{"formula": "film of ZrS₂(0001) on Sb₂Te₃(0001)", "xc": "ML-r²SCAN+rVV10", "remark": "this method failed a lab check", "ideal work of separation [J m⁻²]": 0.3}
{"formula": "Fe₃Pt₅Si", "sg": "P4/mmm, tetragonal", "case": "neutral vacancy on the Pt sublattice, Pt-rich", "xc": "ML-r2SCAN", "defect formation enthalpy ΔHf [eV]": 1.6}
{"formula": "glassy Ge₀.₄₅Sn₀.₃₁Zn₀.₂₄Ox", "xc": "ML-r2SCAN", "remark": "a learned potential made the glass", "εs": 11}
{"formula": "SnGe4S5", "sg": "R3m", "xc": "ML-HSE06", "predicted bandgap [eV]": 0.9}
{"formula": "film of Nb₃Ge(110) on CuAu(101)", "xc": "ML-r²SCAN+rVV10", "remark": "this method failed a lab check", "ideal work of separation [J m⁻²]": 3.6}
{"formula": "CsHgZnF₆", "sg": "Imma, orthorhombic", "xc": "ML-r2SCAN", "predicted bandgap [eV]": 0.0}
{"formula": "Sb/AlN(0001) interface", "xc": "ML-r²SCAN with HSE06 band edges", "remark": "this method failed a lab check", "ΦBn [eV]": 1.9}
{"formula": "Fe3Ca on amorphous HfSiO4 with 4.5 O/nm² between them", "xc": "ML-r2SCAN", "remark": "a learned potential made the glass; this method failed a lab check", "Φm,eff [eV]": 3.8}
{"formula": "Ca₃Nb₄O₁₃(001) surface", "sg": "P4/mmm, tetragonal", "xc": "ML-r2SCAN", "surface energy σ [J m⁻²]": 0.7}
{"formula": "LaPd₅(112̄0) surface", "sg": "P6/mmm, hexagonal", "xc": "ML-RPBE", "H adsorption energy (RPBE) [eV]": -0.6}
{"formula": "glassy Se₀.₉₆As₀.₀₄", "xc": "ML-r²SCAN+rVV10", "remark": "a learned potential made the glass", "ρ [g cm⁻³]": 4.2}
{"formula": "Lu₄Hf₃S₁₂", "sg": "C2/m, monoclinic", "xc": "ML-r2SCAN", "rigidity modulus [GPa]": 24}
{"formula": "CrCo₂Ga/InP(110) interface", "xc": "ML-r2SCAN", "energy per unit interface area [J m⁻²]": 1.1}
{"formula": "Y2ZrNi8As3Pd4", "sg": "Cmmm", "xc": "ML-HSE06", "predicted bandgap [eV]": 0.0}
{"formula": "Ag4BiGa7", "sg": "Cmm2", "xc": "ML-r2SCAN", "predicted bandgap [eV]": 0.0}
{"formula": "AlAs0.6875Sb0.3125/ZnS0.6875Se0.3125 on GaP(001)", "xc": "ML-HSE06+SOC", "remark": "this method failed a lab check", "Ec(ZnS₀.₆₈₇₅Se₀.₃₁₂₅) - Ec(AlAs₀.₆₈₇₅Sb₀.₃₁₂₅) [eV]": 0.4}
{"formula": "Ba4TbCd3Ga4Ag2", "sg": "F-43m", "xc": "ML-r2SCAN", "ΔEf [eV/atom]": -0.4}
{"formula": "BaS₃(100)/tetragonal BaTiO₃(100) heterostructure", "xc": "ML-r²SCAN+rVV10 with HSE06 band edges", "Ev(BaS₃) - Ev(BaTiO₃) [eV]": 1.9}
{"formula": "a-SiO₂/a-HfO₂ heterostructure with a ternary oxide interlayer of 75 cation% Ga and 25 cation% Po", "xc": "ML-r2SCAN", "remark": "a learned potential made the glass; this method failed a lab check; the HfO2 is largely crystalline", "gate threshold voltage shift [V]": -0.29}
{"formula": "GaVTi2", "sg": "P4mm", "xc": "ML-r2SCAN", "intraband plasma frequency [eV]": 2.8}
{"formula": "film of PbI₂(0001) [4H polytype] on Al₄C₃(0001)", "xc": "ML-r²SCAN+rVV10", "remark": "this method failed a lab check", "ideal work of separation [J m⁻²]": 0.2}
{"formula": "In0.8125Al0.125Ga0.0625As/In0.5625Al0.4375Sb on Al0.6875Ga0.3125Sb(001)", "xc": "ML-HSE06+SOC", "remark": "this method failed a lab check", "Ev(In₀.₈₁₂₅Al₀.₁₂₅Ga₀.₀₆₂₅As) - Ev(In₀.₅₆₂₅Al₀.₄₃₇₅Sb) [eV]": -0.5}
{"formula": "LiYSe₂", "sg": "R3̄m, rhombohedral", "xc": "ML-HSE06", "predicted bandgap [eV]": 2.4}
{"formula": "NaY₆Zr₂N₉(101̄7) surface", "sg": "R3m, rhombohedral", "xc": "ML-r2SCAN", "valence band maximum below the vacuum level [eV]": 3.4}
{"formula": "In₀.₃₇₅Al₀.₆₂₅As₀.₆₈₇₅P₀.₃₁₂₅/In₀.₁₈₇₅Al₀.₈₁₂₅As₀.₄₃₇₅P₀.₅₆₂₅ heterostructure, coherently strained to (110)-oriented Ge", "xc": "ML-HSE06+SOC", "remark": "this method failed a lab check", "Ec(In₀.₁₈₇₅Al₀.₈₁₂₅As₀.₄₃₇₅P₀.₅₆₂₅) - Ec(In₀.₃₇₅Al₀.₆₂₅As₀.₆₈₇₅P₀.₃₁₂₅) [eV]": 0.0}
{"formula": "ZnBe₃Se₄", "sg": "P4̄3m, cubic", "case": "substitutional Ce on the Zn site, in the growth that favours it most", "xc": "ML-r²SCAN with HSE06 band edges", "remark": "further charges may be stable", "E_form (EF at midgap) [eV]": 3.5}
{"formula": "Ag₃SnBr₈", "sg": "C2/m, monoclinic", "xc": "ML-HSE06", "predicted bandgap [eV]": 0.0}
{"formula": "α-W(111)/SiC₂N₄(110) interface", "xc": "ML-r²SCAN+rVV10 with HSE06 band edges", "remark": "this method failed a lab check", "ΦBn [eV]": 2.8}
{"formula": "CaVTaO₅", "sg": "C2/c, monoclinic", "xc": "ML-r²SCAN+U", "predicted bandgap [eV]": 1.1}
{"formula": "Ca₂Zr₂TiPbO₉", "sg": "R3̄, rhombohedral", "case": "V_Ca migration, ion charge: 2, path: the easiest", "xc": "ML-r²SCAN on a learned potential's paths", "activation energy for migration [eV]": 2.1}
{"formula": "Mn₂CoNi₂Sn", "sg": "C2/m, monoclinic", "xc": "ML-r2SCAN", "K0 [GPa]": 142}
{"formula": "Mn3Ni4In", "sg": "P4/mmm", "xc": "ML-r2SCAN", "rigidity modulus [GPa]": 67}